ML-r²SCAN+rVV10 gives TiN(001) on ZrO2(110) (polar orthorhombic hafnia structure) (remark: this method failed a lab check) a reversible work per unit area to separate the interface into two free surfaces of 1.50 J m⁻².

ML-DFT-r2SCAN gives a (010) slab of orthorhombic As₃Co (space group Pmmn, orthorhombic) a r2SCAN-calculated hydrogen adsorption energy ΔE_H of -0.26 eV.